Learned estimates of DFT results for known or invented materials:

Formula & Symmetry & System & Functional & Remark & Result \\
\hline
In$_{0.62}$B$_{0.38}$O$_{1.5}$ glass & - & - & ML-r²SCAN+rVV10 & a learned potential made the glass & mass per unit volume 5.51 g cm⁻³ \\
BaCdH$_4$ (barium cadmium hydride) & Pnma, no. 62 & - & ML-DFT (r2SCAN) & - & CBM effective mass 0.76 mₑ \\
K$_2$Sc$_6$Se$_3$Pa$_3$ & P$\bar{3}$, no. 147 & - & ML-DFT-PBEsol & - & E$_f$ -0.58 eV per atom \\
Y$_2$Zn$_2$Ge$_3$ (yttrium zinc germanide) & Cmcm, no. 63 & - & ML-DFT-PBEsol & - & compression modulus 86 GPa \\
Hf$_5$Ti$_{12}$SnMo$_2$Ir$_{10}$(121) surface & P4/m, no. 83 & - & ML-RPBE & - & chlorine adsorption energy calculated with the RPBE functional -2.26 eV \\
Mn$_2$NbSe$_6$ (manganese niobium selenide) & C2/m, no. 12 & paired Mn-on-Nb and Nb-on-Mn antisites, charge: 0 & ML-r²SCAN+rVV10 & - & swap energy ΔE$_{swap}$ for two nearby atoms -0.01 eV \\
Mg-Rh-Cu-In compound MgRhCuIn & F$\bar{4}$3m, no. 216 & - & ML-DFT (r2SCAN) & - & predicted VBM–CBM gap 0.00 eV \\
NiAl(110) on K-terminated KMgF$_3$(001) & - & - & ML-r²SCAN+rVV10 & this method failed a lab check & ideal work of separation 0.35 J m⁻² \\
Ge14 N3 O30 Tb1 & C2/m & - & ML-r²SCAN and r²SCAN+rVV10 & - & ε$_∞$ 3.62 \\
Ag$_2$Se (silver selenide) & P2$_1$/c, no. 14 & (31$\bar{2}$) facet & ML-RPBE & - & ionization potential 5.34 eV \\
TeS$_5$ & C2, no. 5 & point defect F$_{\mathrm{S}}$ & ML-hybrid DFT (HSE06) & further charges may be stable & acceptor ionization energy (0/−) 1.22 eV \\
Cs$_2$NbZn$_3$BO$_8$ & P$\bar{1}$, no. 2 & - & ML-r²SCAN and HSE06 & - & static dielectric constant ε$_0$ 8.2 \\
HgCdCu$_2$Te$_4$ (mercury cadmium copper telluride) & I$\bar{4}$, no. 82 & - & ML-r²SCAN+rVV10 & - & E$_f$ -0.15 eV per atom \\
delta-SrSiO$_3$ & - & point defect N$_{\mathrm{O}}$ & ML-hybrid DFT (HSE06) & further charges may be stable & (+/0) charge transition level above the VBM 0.92 eV \\
Hf$_{0.41}$La$_{0.38}$Bi$_{0.21}$O$_{1.71}$ glass & - & - & ML-DFT (r2SCAN) & a learned potential made the glass & low-frequency dielectric constant 23.1 \\
BeMo4O13 & Cm & - & ML-r²SCANh & - & predicted VBM–CBM gap 3.32 eV \\